1. B6 Ba3 Br2 O11 (P2_1), neutral Ba monovacancy (VBa), Ba-rich: ML-DFT-r2SCAN defect formation enthalpy ΔHf 10.4 eV
2. SSrCr4 (Immm), neutral Sr vacancy, Sr-rich: ML-DFT-r2SCAN defect formation enthalpy ΔHf 2.6 eV
3. CaNbF7 (P21/m), neutral Ca vacancy, Ca-rich: ML-DFT-r2SCAN defect formation enthalpy ΔHf 15.2 eV
4. Ag5 K9 Te5 Tl1 (P4_2/m), neutral Te monovacancy (VTe), Te-rich: ML-r2SCAN+rVV10 defect formation enthalpy ΔHf 3.4 eV
5. Pt2 Ru1 Ta1 (I4/mmm), neutral Ta monovacancy (VTa), Ta-rich: ML-DFT-r2SCAN defect formation enthalpy ΔHf 3.8 eV
6. Ba1 Ga1 Nd1 O4 (P2_12_12_1), neutral O monovacancy (VO), O-rich: ML-DFT-r2SCAN defect formation enthalpy ΔHf 4.8 eV
7. SnSi31O64 (C2), neutral Si vacancy, Si-rich: ML-DFT-r2SCAN defect formation enthalpy ΔHf 13.8 eV
8. Ba1 Ca5 Sr1 (C2/c), neutral Ba monovacancy (VBa), Ba-rich: ML-DFT-r2SCAN defect formation enthalpy ΔHf 1.2 eV
9. LiInSe2 (I-42d), neutral Se vacancy, Se-rich: ML-DFT-r2SCAN defect formation enthalpy ΔHf 2.5 eV
10. KZnO (I4/mmm), neutral O vacancy, O-rich: ML-DFT-r2SCAN defect formation enthalpy ΔHf 4.4 eV
11. Hf6Zr3Ti2N9 (P63/mcm), neutral N vacancy, N-rich: ML-DFT-r2SCAN defect formation enthalpy ΔHf 3.2 eV
12. La4 N5 Th1 (I4/m), neutral N monovacancy (VN), N-rich: ML-DFT-r2SCAN defect formation enthalpy ΔHf 3.5 eV
13. Co1 Hf6 N4 (Cmcm), neutral N monovacancy (VN), N-rich: ML-DFT-r2SCAN defect formation enthalpy ΔHf 3.7 eV
14. Ga2 Ge1 N4 Zn1 (I-42m), neutral N monovacancy (VN), N-rich: ML-DFT-r2SCAN defect formation enthalpy ΔHf 3.5 eV
15. Mo1 O7 Y2 (P2_1/c), neutral O monovacancy (VO), O-rich: ML-DFT-r2SCAN defect formation enthalpy ΔHf 0.9 eV
16. Ru2 Y1 (P6_3/mmc), neutral Y monovacancy (VY), Y-rich: ML-DFT-r2SCAN defect formation enthalpy ΔHf 3.6 eV
17. Li1 Mg2 N2 (P-3m1), neutral N monovacancy (VN), N-rich: ML-DFT-r2SCAN defect formation enthalpy ΔHf -0.1 eV
18. O10 Pb1 S3 (Pbcn), neutral O monovacancy (VO), O-rich: ML-DFT-r2SCAN defect formation enthalpy ΔHf 1.9 eV
19. C3 Cu1 Nb2 V2 (P6_3/mmc), neutral C monovacancy (v_C), C-rich: ML-DFT-r2SCAN defect formation enthalpy ΔHf 1.1 eV
20. Al1 O10 Sc1 Sr2 V2 (P-1), neutral O monovacancy (v_O), O-rich: ML-DFT-r2SCAN defect formation enthalpy ΔHf 4.8 eV
21. Ca1 N1 Pd1 Y2 (Pnma), neutral N monovacancy (VN), N-rich: ML-DFT-r2SCAN defect formation enthalpy ΔHf 3.9 eV
22. Cr1 Pt3 (Pm-3m), neutral Pt monovacancy (VPt), Pt-rich: ML-DFT-r2SCAN defect formation enthalpy ΔHf 1.6 eV
23. Au3 N1 Tl1 (C2/m), neutral N monovacancy (VN), N-rich: ML-DFT-r2SCAN defect formation enthalpy ΔHf 0.5 eV
24. Mg3 Nd2 Pt4 (C2/m), neutral Nd monovacancy (VNd), Nd-rich: ML-DFT-r2SCAN defect formation enthalpy ΔHf 3.8 eV
25. O4 Pt1 Zn2 (Imma), neutral O monovacancy (VO), O-rich: ML-r2SCAN+rVV10 defect formation enthalpy ΔHf 2.7 eV
26. O5 W1 Y2 (Pnma), neutral Y monovacancy (VY), Y-rich: ML-r2SCAN+U defect formation enthalpy ΔHf 6.3 eV
27. Co1 Ir1 Ni4 (P-1), neutral Ir monovacancy (VIr), Ir-rich: ML-DFT-r2SCAN defect formation enthalpy ΔHf 1.6 eV
28. Ag1 Li1 Se1 (P4/mmm), neutral Se monovacancy (VSe), Se-rich: ML-DFT-r2SCAN defect formation enthalpy ΔHf 2.1 eV
29. Ca3 Ge6 Mo2 O21 (P-1), neutral O monovacancy (VO), O-rich: ML-DFT-r2SCAN defect formation enthalpy ΔHf 3.0 eV
30. Ca1 Cs2 I6 Sr1 (P2_1/c), neutral Ca monovacancy (VCa), Ca-rich: ML-DFT-r2SCAN defect formation enthalpy ΔHf 7.8 eV
31. Cd7CoCr22S40 (Cm), neutral Co vacancy, Co-rich: ML-r2SCAN+rVV10 defect formation enthalpy ΔHf 1.2 eV
32. NaCuZnSiSe4 (Pc), neutral Cu vacancy, Cu-rich: ML-DFT-r2SCAN defect formation enthalpy ΔHf 0.4 eV